Values estimated by a neural network for materials that may not exist (not first-principles results):

We ran ML-DFT (r2SCAN) on the Li-Hf-Bi-Au compound LiHf5Bi4Au (P4/mmm, no. 123) and found that its plasma frequency is 3.65 eV.
When the plutonium silicide Pu5Si3 (I4/mcm, no. 140) is calculated with ML-DFT (r2SCAN), the plasma frequency is 1.48 eV.
When the Sr-Mg-In compound Sr2Mg2In15 (R-3m, no. 166) is calculated with ML-DFT (r2SCAN), the plasma frequency is 4.74 eV.
When the Sc-Ru-Ni compound Sc2RuNi (Fm-3m, no. 225) is calculated with ML-r2SCAN, from the Fermi surface, the mean plasma frequency is 3.93 eV.
When Pt21Sn9InZnBa6 (Pmm2, no. 25) is calculated with ML-DFT (r2SCAN), the plasma frequency is 3.19 eV.
When the Ba-Pd-Au compound Ba6PdAu (R-3, no. 148) is calculated with ML-DFT (r2SCAN), the plasma frequency is 1.79 eV.
When Zr6CuSb2 (P-62m) is calculated with ML-DFT (r2SCAN), the plasma frequency is 2.99 eV.
We ran ML-DFT (r2SCAN) on the Pd-Ir-Zn compound Pd8IrZn2 (C2/m, no. 12) and found that its plasma frequency is 3.26 eV.
When the potassium platinum fluoride KPtF6 (Cmme, no. 67) is calculated with ML-DFT (r2SCAN), the plasma frequency is 0.66 eV.
When the Sr-Mn-Ag-In compound Sr2Mn4AgIn3 (P-4m2, no. 115) is calculated with ML-DFT (r2SCAN), the plasma frequency is 2.52 eV.
When the Pd-Ag-Al compound Pd2Ag2Al (I4/mmm, no. 139) is calculated with ML-DFT (r2SCAN), the plasma frequency is 6.77 eV.
When the titanium iron phosphide TiFeP (P2_1/m, no. 11) is calculated with ML-DFT (r2SCAN), the plasma frequency is 1.91 eV.
When the Sc-Ag-Zn compound ScAgZn11 (C2/m, no. 12) is calculated with ML-DFT (r2SCAN), the plasma frequency is 5.50 eV.
We ran ML-DFT (r2SCAN) on the Co-Pd-Cu compound CoPd2Cu (R-3m, no. 166) and found that its plasma frequency is 6.54 eV.
We ran ML-DFT (r2SCAN) on HfNiRuAl (F-43m) and found that its plasma frequency is 4.34 eV.
We ran ML-r2SCAN+rVV10 on Rh4Ir3Bi7In3La3 (F222, no. 22) and found that its plasma frequency is 2.04 eV.